# Predictions of a model fitted to DFT for known or invented materials (not first-principles results)

Q: What does ML-rev-vdW-DF2 give for the (001) Nb2S surface [P4/nmm]?
A: The work function is 4.18 eV.